## ZnTe0.375S0.625/Al0.875Ga0.125As0.875Sb0.125 on a (110) Cd0.4375Mg0.5625S0.9375Se0.0625 substrate
ML-HSE06 + SOC results
remark: this method failed a lab check
ΔEv (first layer relative to the second layer): -0.3 eV

## Ge0.40625Si0.59375/Ge on a (001) Si0.0625Ge0.9375 substrate
ML-HSE06 + SOC results
remark: this method failed a lab check
ΔEv (first layer relative to the second layer): -0.4 eV

## GaSb0.75As0.25/Ga0.3125Al0.6875Sb on a (001) AlAs0.5P0.5 substrate
ML-HSE06 + SOC results
remark: this method failed a lab check
ΔEv (first layer relative to the second layer): 0.1 eV

## GaP0.75As0.25/AlP0.75As0.25 on a (001) In0.1875Ga0.8125P substrate
ML-HSE06 + SOC results
remark: this method failed a lab check
ΔEv (first layer relative to the second layer): 0.6 eV

## ZnTe0.1875Se0.8125/In0.625Ga0.375As0.75Sb0.25 on a (001) InAs substrate
ML-HSE06 + SOC results
remark: this method failed a lab check
ΔEv (first layer relative to the second layer): -0.6 eV

## In0.1875Al0.3125Ga0.5P/In0.0625Ga0.9375As0.8125P0.1875 on a (110) GaAs substrate
ML-HSE06 + SOC results
remark: this method failed a lab check
ΔEv (first layer relative to the second layer): -0.5 eV

## GaAs/In0.5Ga0.5As0.125P0.875 on a (001) Si substrate
ML-HSE06 + SOC results
remark: this method failed a lab check
ΔEv (first layer relative to the second layer): 0.4 eV

## GaSb0.625As0.375/AlSb0.75As0.25 on a (001) InAs substrate
ML-HSE06 + SOC results
remark: this method failed a lab check
ΔEv (first layer relative to the second layer): 0.5 eV

## In0.5Ga0.5As0.9375Sb0.0625/InP on a (001) InP substrate
ML-HSE06 + SOC results
remark: this method failed a lab check
ΔEv (first layer relative to the second layer): 0.5 eV

## Ge0.9375Si0.0625/Ge on a (001) Si substrate
ML-HSE06 + SOC results
remark: this method failed a lab check
ΔEv (first layer relative to the second layer): -0.1 eV

## Si0.78125Ge0.21875/Ge on InP(001)
ML-HSE06 + SOC results
remark: this method failed a lab check
ΔEv (first layer relative to the second layer): -0.4 eV

## Zn0.8125Mg0.1875S0.3125Se0.6875/Ge0.125Si0.875 on a (110) Ge substrate
ML-HSE06 + SOC results
remark: this method failed a lab check
ΔEv (first layer relative to the second layer): -1.3 eV

## In0.0625Ga0.9375As0.6875P0.3125/In0.125Al0.6875Ga0.1875As on a (001) GaAs substrate
ML-HSE06 + SOC results
remark: this method failed a lab check
ΔEv (first layer relative to the second layer): 0.2 eV

## Si0.09375Ge0.90625/Al0.6875Ga0.3125As0.875P0.125 on Al0.9375Ga0.0625As(001)
ML-HSE06 + SOC results
remark: this method failed a lab check
ΔEv (first layer relative to the second layer): 1.0 eV

## GaAs/AlAs0.3125P0.625Sb0.0625 on a (001) In0.625Al0.3125Ga0.0625P substrate
ML-HSE06 + SOC results
remark: this method failed a lab check
ΔEv (first layer relative to the second layer): 0.6 eV

## GaSb0.125As0.875/GaP on a (110) GaAs substrate
ML-HSE06 + SOC results
remark: this method failed a lab check
ΔEv (first layer relative to the second layer): 0.6 eV